Predictions of a model fitted to DFT for known or invented materials (not simulated directly).

According to ML-r2SCAN+rVV10 with HSE06 band edges, the NbSe2–ML MoSSe (S side down) interface (remark: this method failed a lab check) has an electron barrier height of 1.18 eV. According to ML-HSE06, Cl2TiF6 (P42/mnm, tetragonal) has an estimated band gap of 3.50 eV. At the ML-r2SCAN level, Cu2MgO4 (Imma, orthorhombic) shows an estimated band gap of 0.39 eV. At the ML-r2SCAN+rVV10 with HSE06 band edges level, Na(110) on Li2SiO3(100) (lithium metasilicate structure) shows an electron barrier height of 1.69 eV. At the ML-r2SCAN level, OSrIn (P4/nmm) shows a formation energy per atom of -1.88 eV/atom. According to ML-HSE06 with spin–orbit coupling, ZnTe0.625S0.375/In0.5Al0.375Ga0.125P, strained to AlAs (001) (remark: this method failed a lab check) has a conduction band lineup (In0.5Al0.375Ga0.125P measured from ZnS0.375Te0.625) of -0.14 eV. According to ML-r2SCAN, the (111) surface of Hf2MgGe2 (P4/mbm) has an electron work function of 4.19 eV. At the ML-HSE06 level, YO2 (010) (P21/c, monoclinic) (from the bulk band edges) shows an ionization energy of 5.50 eV. At the ML-r2SCAN+rVV10 with HSE06 band edges level, a vacancy on the sulfur sublattice (VS) in CsAsS6 (Pmn21, orthorhombic) (at the chemical potential limit most favorable to the defect) (remark: further charges may be stable) shows a formation energy (EF = Eg/2) of 0.49 eV. According to ML-r2SCAN+U, Rb2Th(BO3)2 (R-3m) has a formation energy per atom of -2.97 eV/atom. At the ML-r2SCAN level, BaCaSc4O8 (R3m) shows a bulk modulus B of 137 GPa. At the ML-r2SCAN+rVV10 with HSE06 band edges level, a TiN (100) [Fm-3m]/Ba3As2O8 (0001) [R-3m] Schottky contact (remark: this method failed a lab check) shows an electron barrier height of 1.00 eV. According to ML-HSE06, Mn3Ga(PO4)4 (Pm, monoclinic) has an estimated band gap of 2.32 eV. At the ML-r2SCAN level, La2RhIrGe2 (Pmc21, orthorhombic) shows a plasma frequency of 2.39 eV. At the ML-r2SCAN level, ZnSi3/a-HfO2, with 4.5 interfacial O atoms per nm² (remark: a learned potential made the glass; this method failed a lab check) shows an EWF of 3.81 eV. At the ML-r2SCAN level, the (100) surface of Si2BS (I-42d) shows an ionization energy of 4.94 eV. At the ML-r2SCAN level, CaTa (001) (P21/m, monoclinic) shows a N adsorption energy (r2SCAN) of -1.63 eV. At the ML-r2SCAN+rVV10 with HSE06 band edges level, N vacancy in C6H4N4O3Mg (R-3m) (remark: further charges may be stable) shows a (+1/0) donor level above the valence band of 3.15 eV. At the ML-r2SCAN+rVV10 level, a neutral Ge vacancy in NaBiGeS4 (P4/nnc) (Ge-rich) shows a ΔEf of 2.73 eV. According to ML-r2SCAN+rVV10, Ga5In10P8As7 (C2) has a bulk modulus B of 70 GPa. According to ML-r2SCAN, Pd3CuGe (Pmc21, orthorhombic) has a plasma frequency of 4.42 eV. According to ML-r2SCAN+rVV10 with HSE06 band edges, the MgI2 (01-11) [P-3m1]/BaZnOS (001) [Cmcm] heterointerface has a valence band lineup (MgI2 measured from BaZnOS) of -0.96 eV. According to ML-r2SCAN, the YGa2/4H-SiC (0001) interface has a specific interface energy γi of 1.72 J/m². At the ML-r2SCAN+rVV10 level, amorphous Ge39Se47Te14 (remark: a learned potential made the glass) shows a ρ of 4.66 g/cm³. At the ML-r2SCAN level, K2Cd6Te7 (P42nm) shows a shear modulus of elasticity of 9.8 GPa. At the ML-r2SCAN level, Hf4Al2O11 (P213) (remark: without LO-TO splitting) shows a top zone-centre optical mode of 856 1/cm. At the ML model of an optimally tuned hybrid with spin-orbit coupling level, Au2MgGeSe4 (C2/c) shows an estimated band gap of 1.86 eV. At the ML-r2SCAN level, ordered Hf0.5Zr2.5As2 (210) (P4/m, tetragonal) shows an electron work function of 3.68 eV. At the ML-r2SCAN level, InAsSe (Pbam, orthorhombic) shows an estimated band gap of 1.08 eV. According to ML-r2SCAN, Al2SiB2 (Amm2) has a formation energy per atom of 0.03 eV/atom. At the ML-RPBE level, Nb10Si6C (0001) (P-31m, trigonal) shows a ΔE_O (RPBE) of -1.73 eV. At the ML-r2SCAN with HSE06 band edges level, Cl on O's site in SnTa2O6 (C2/c) (remark: further charges may be stable) shows a (+1/0) donor level above the valence band of 2.55 eV.